All results below come from a machine-learned surrogate that estimates what the named method would give; none is a calculation or measurement. Some random noise has been added.

With ML-predicted hybrid DFT (HSE06), the association energy for neutral defects (energy released on pairing) for a pair made of a zinc vacancy and interstitial titanium in zinc telluride (ZnTe) is about 4.2 eV.
Using ML-predicted hybrid DFT (HSE06), we find that the complex binding energy for neutral pair from neutral constituents (> 0 is attractive) for H on S's site next to interstitial N in 2H-WS2 (P63/mmc) is about 3.7 eV.
Going by ML-predicted r²SCAN+rVV10, the relaxed separation work for the Au(111)-on-B-terminated TiB2(0001) interface carrying 5.4e14 O atoms per square centimetre (remark: this method has passed no lab check, and failed one on pairs that react) should be 1.22 J/m².
Here the work of separation (relaxed, with the impurity staying on whichever surface gives the lower energy) for Pd(001) on TaN-terminated tungsten carbide-structured TaN(10-11) with O at an areal density of 3.3 nm^-2 between them (remark: not checked against measurements) is given by ML-predicted DFT (r2SCAN) as 1.44 J/m².
ML-predicted DFT (r2SCAN) puts the relaxed separation work for the W(110)-on-V-terminated V3Si(001) interface carrying Ti impurities at 9.2e14 cm⁻² (remark: not checked against measurements) at 5.15 J/m².
Note on Ir(111) on PtCoO2(01-12) with 7.2e14 atoms/cm² of F where the two meet (remark: not checked against measurements): separation energy per unit area (after relaxation, impurity kept on the side that minimizes the energy) with ML-predicted DFT (r2SCAN) is about 0.1 J/m².
For an arsenic–tungsten defect pair (As_{Ge}–W_{Ge}) in zinc-blende Si₀.₅Ge₀.₅ (compositionally ordered alloy), we find the ML-predicted hybrid DFT (HSE06) complex binding energy (neutral defects, positive = bound) to be 0.91 eV.
Within ML-predicted hybrid DFT (HSE06), the pair dissociation energy (energy needed to split the neutral pair into isolated neutral defects) for a pair of adjacent defects in single-layer WS2 comprising N at a site normally held by S and one Se atom in place of a host S atom comes to 1.0 eV.
Density functional theory with ML-predicted DFT (r2SCAN) puts the bulk-to-interface segregation energy for an interstitial Hf atom where TiNi2Ga meets Si(001) (remark: an idealized interface) at -2.42 eV.
